## Y3ScO6 in #36
ML-DFT-r2SCAN results
hole mass: 2.5 m_0

## Li3LaGd2Cu6F24 in #82
ML-DFT-r2SCAN results
hole mass: 32 m_0

## C4H8BO4N5 in P-1
ML-r2SCAN+rVV10 results
hole mass: 9 m_0

## Cs4Li8AcAl2Sb7 in #72
ML-r2SCAN+rVV10 results
hole mass: 0.7 m_0

## vanadium pentoxide in #150
ML-r2SCAN, averaged at 300 K, over all directions results
⟨mh*⟩: 4 m_0

## CaAl2TeS6 in C2/c
ML-DFT-r2SCAN results
hole mass: 1.6 m_0

## Rb2TiCl2F4 in #12
ML-DFT-r2SCAN results
hole mass: 5 m_0

## TlCrGeS3 in #11
ML-r2SCAN+rVV10 results
hole mass: 0.6 m_0

## InFeS3 in P61
ML-HSE06 with spin-orbit coupling where it matters, averaged at 300 K, over all directions results
HSE06 mean hole effective mass mh*: 3 m_0

## Pb2Ga2S5 in #58
an ML model of a calculation of effective masses (r2SCAN on HSE06's structure, without spin-orbit coupling) results
⟨mh*⟩: 1.0 m_0

## Y3In5S12 in #230
ML-r2SCAN+rVV10 results
hole mass: 2.4 m_0

## LiVAgRuCl8 in #23
ML-r2SCAN+U+rVV10 results
hole mass: 5 m_0

## potassium calcium iodide in #174
ML-r2SCAN+rVV10 results
hole mass: 2.1 m_0

## ordered Mg0.75Zn0.25Te in #31, carriers: holes
ML-HSE06 with spin-orbit coupling where it matters, averaged at 300 K, over all directions results
HSE06 mean hole effective mass mh*: 0.8 m_0

## Se22H24Te2 in P-1
ML-r2SCAN+rVV10 results
hole mass: 2.2 m_0

## C13H11Cl2P2Sb in #160
ML-r2SCAN+rVV10 results
hole mass: 6 m_0

## Mn7Si3O14 in #4
ML-r2SCAN+U results
hole mass: 16 m_0

## C12H12BIN2O3 in #2
ML-r2SCAN+rVV10 results
hole mass: 7 m_0

## Hf5O(AsO4)6 in R-3c
ML-r2SCAN+rVV10, averaged at 300 K results
⟨mh*⟩: 8 m_0

## ordered Na0.5Li0.5SnN in #31
ML-r2SCAN+rVV10 results
hole mass: 0.9 m_0

## Li4H5O3F3 in C2
ML-r2SCAN+rVV10 results
hole mass: 11 m_0

## ZnH14C17N12O5 in #11
ML-r2SCAN+rVV10 results
hole mass: 7 m_0

## Al5Ga3BiSb7 in Im-3m
ML-DFT-r2SCAN results
hole mass: 0.32 m_0

## Cs3Ag2Cl5 in #71
ML-r2SCAN+rVV10 results
hole mass: 1.7 m_0